Rough figures, taken from calculations and perturbed at random

formula	symmetry	case	method	remark	result
HfZrO4	Pc	tungsten at a hafnium site, an ordered alloy	approximate HSE06	some electrons of W_Hf(-3) may be the host's own; some electrons of W_Hf(-4) may be the host's own	ε(-3/-4) above the valence band maximum 5.56 eV
4H-SiC	-	nearest-neighbour configuration of P substituting for C and substitutional Mg on the Si site	approximate HSE06	-	energy lowering upon pairing, Mg_Si(-1) + P_C(+1) → Mg_Si–P_C(0) 0.92 eV
bixbyite In2O3	Ia-3	Zn occupying one In site in the first coordination shell of the F interstitial	approximate HSE06	Zn_In–F_i can rearrange into a lower defect; F_i can rearrange into a lower defect	pair binding energy (Zn_In(-1) + F_i(0) → Zn_In–F_i(-1)) 0.1 eV
zinc-blende CdTe	-	Ga in place of one Cd atom beside Cl replacing a Te atom	approximate HSE06	-	binding energy (positive if they attract) (between neutral defects) 0.55 eV
polar orthorhombic HfO2	-	Si_Hf-Y_Hf complex	approximate HSE06	-	binding energy of the pair in charge state 0 0.49 eV
B4 ZnO	-	nearest-neighbour pair of F substituting for O and Sn on the Zn sublattice	approximate HSE06	-	binding energy evaluated at the valence band's top -0.97 eV
zinc-blende GaAs	-	lithium interstitial beside gallium at an arsenic site	approximate HSE06	-	fixed-charge binding energy for Ga_As(-1) + Li_i(+1) → Ga_As–Li_i(0) 0.27 eV
CaF2	Fm-3m	interstitial F next to a H_i interstitial	approximate HSE06	-	binding energy of the complex formed via F_i(-1) + H_i(+1) → F_i–H_i(0) 1.14 eV
β-Si3N4	P63/m	1NN complex of Hf on the Si sublattice with one Hf atom in place of a host Si atom	approximate HSE06	some electrons of Hf_Si–Hf_Si(-3) may be the host's own	ε(-2/-3) − E_V 5.52 eV
zinc-blende SiGe	F-43m	vacancy of Si next to interstitial F, an ordered alloy	approximate HSE06	v_Si–F_i(-1) can rearrange into a lower defect; v_Si–F_i(-2) can rearrange into a lower defect	E(-1/-2) − E_VBM 1.34 eV
alpha-Al2O3	-	V_O-V_O pair	approximate HSE06	-	transition level above valence band (0/-1) 7.11 eV
2H-MoS2	P63/mmc	nearest-neighbour pair of a single Se atom replacing S and C substituting for S	approximate HSE06	-	binding energy in the neutral charge state -0.1 eV
zircon, ZrSiO4	-	Si monovacancy adjacent to one H atom in an interstitial position	approximate HSE06	the host may rearrange around v_Si–H_i(+1); the host may rearrange around v_Si–H_i(0)	transition level above valence band (+1/0) 1.64 eV
diamond cubic Si	-	nearest-neighbor pair of interstitial nickel and aluminum substituting for silicon	approximate HSE06	-	transition level above valence band (0/-1) 1.07 eV
HfSiO4	I41/amd	N on the O sublattice in the first coordination shell of the P-on-Si substitution	approximate HSE06	N_O–P_Si(+6) may not be converged; N_O–P_Si(+5) may not be converged; the host may rearrange around N_O–P_Si(+6)	+6/+5 level below the conduction band minimum 7.33 eV
wurtzite GaN	-	nearest-neighbor pair of Mg in place of one Ga atom and C in place of one Ga atom	approximate HSE06	-	neutral binding energy 4.17 eV